A fitted model's guesses:

At the ML-DFT-r2SCAN level, spinel CdSc2Se4 (remark: without LO-TO splitting) shows a highest Γ-point phonon frequency of 291 cm⁻¹. According to ML-DFT-r2SCAN, MgBe2(PO4)2 (space group #12) (remark: without LO-TO splitting) has a highest Γ-point phonon frequency of 1205 cm⁻¹. At the ML-r²SCAN+U level, Li3NbO4 (lithium niobium oxide) (space group #121) (remark: without LO-TO splitting) shows a highest Γ-point phonon frequency of 795 cm⁻¹. At the ML-r²SCAN+rVV10 level, SrAsS3 (space group P21/c) (remark: without LO-TO splitting) shows a highest Γ-point phonon frequency of 446 cm⁻¹. According to ML-r²SCAN+U, KVPO4·H2O (space group #7) (remark: without LO-TO splitting) has a highest Γ-point phonon frequency of 3448 cm⁻¹. According to ML-DFT-r2SCAN, RbAl3(SO4)2(OH)6 (space group #166) (remark: without LO-TO splitting) has a highest Γ-point phonon frequency of 3600 cm⁻¹. At the ML-r²SCAN+rVV10 level, ZnC6H2S4N2·2H2O (space group #2) (remark: without LO-TO splitting) shows a highest Γ-point phonon frequency of 3436 cm⁻¹. At the ML-DFT-r2SCAN level, Zn5InGaO8 (zinc indium gallium oxide) (space group #2) (remark: without LO-TO splitting) shows a highest Γ-point phonon frequency of 623 cm⁻¹. According to ML-r²SCANh, SrSc6UO13 (space group P1) (remark: without LO-TO splitting) has a highest Γ-point phonon frequency of 743 cm⁻¹. At the ML-DFT-HSE06 level, GeSb4WO7(BO3)2 (space group #1) (remark: without LO-TO splitting) shows a highest Γ-point phonon frequency of 1412 cm⁻¹. According to ML-DFT-r2SCAN, K2BeF4 (potassium beryllium fluoride) (space group #139) (remark: without LO-TO splitting) has a highest Γ-point phonon frequency of 747 cm⁻¹. At the ML-r²SCAN+U level, Sc7AlZn3O4 (scandium aluminum zinc oxide) (space group #12) (remark: without LO-TO splitting) shows a highest Γ-point phonon frequency of 502 cm⁻¹. At the ML-r²SCAN+rVV10 level, C9H13NO5 (space group #2) (remark: without LO-TO splitting) shows a highest Γ-point phonon frequency of 3348 cm⁻¹. According to ML-DFT-r2SCAN, KNa2Pb3Mg3In3Se12 (space group #74) (remark: without LO-TO splitting) has a highest Γ-point phonon frequency of 256 cm⁻¹. According to ML-DFT-r2SCAN, Er2Zr2O7 (erbium zirconium oxide) (space group #4) (remark: without LO-TO splitting) has a highest Γ-point phonon frequency of 765 cm⁻¹. According to ML-r²SCAN+U, W3Ge2S13 (space group #157) (remark: without LO-TO splitting) has a highest Γ-point phonon frequency of 505 cm⁻¹.